Machine-learning estimates, not calculations

1. HfO2 (Pca21), Li on the Hf site next to a V_Hf vacancy: ML-predicted HSE06 complex binding energy, Li_Hf(-1) + v_Hf(-1) → Li_Hf–v_Hf(-2) 1.41 eV